A fitted model's guesses for known or invented materials (not first-principles results)

Calculations on a neutral oxygen vacancy defect (VO) in tetragonal Li₄CP₂O₇·2H₂O (space group P-4, No. 81) (μ_O at the O-rich limit) with ML-r2SCAN+rVV10 yield a formation energy of 3.9 eV.

With ML-DFT-r2SCAN, we obtain for a neutral calcium vacancy defect (VCa) in rhombohedral Ca₃ScAlO₆ (space group R-3c, No. 167) (μ_Ca at the Ca-rich limit) a formation energy of 8.9 eV.

With ML-DFT-r2SCAN, we obtain for a neutral vanadium vacancy defect (Va_V) in orthorhombic VRhAs (space group Pnma, No. 62) (μ_V at the V-rich limit) a formation energy of 1.2 eV.

Calculations on a neutral lutetium vacancy defect (VLu) in triclinic LuCoB₂O₆ (space group P-1, No. 2) (μ_Lu at the Lu-rich limit) with ML-r2SCAN+U yield a formation energy of 14.4 eV.

Calculations on a neutral Se vacancy in Fr4TiSe4 (space group I-42m) (Se-rich) with ML-r2SCAN+rVV10 yield a formation energy of 4.3 eV.

Calculations on a neutral Br vacancy in Sr4PBr5 (space group C2/m) (Br-rich) with ML-r2SCAN+rVV10 yield a formation energy of 4.3 eV.

Calculations on a neutral scandium vacancy defect (VSc) in orthorhombic Sc₃C (space group Pnma, No. 62) (μ_Sc at the Sc-rich limit) with ML-DFT-r2SCAN yield a formation energy of 3.0 eV.

Calculations on a neutral fluorine vacancy defect (VF) in monoclinic Sm₃Si₂O₆F₅ (space group C2/m, No. 12) (μ_F at the F-rich limit) with ML-DFT-r2SCAN yield a formation energy of 6.6 eV.